These calculated values have been blurred a little, so none is exact

* monoclinic HfO2 (space group P21/c), S_O-Sn_Hf complex: approximate HSE06 (remark: the host may rearrange around S_O–Sn_Hf(+6); S_O–Sn_Hf(+6) may not be converged; a level of S_O–Sn_Hf may be missing) thermodynamic charge transition level (+6/+4) from the valence band 1.2 eV